Machine-learning estimates, not calculations

Calculations on Mn on Hf's site next to Sc on Hf's site in monoclinic HfO2 with ML-predicted HSE06 (remark: shallow levels aren't counted) yield a ε(-2/-3) above the valence band maximum of 3.1 eV.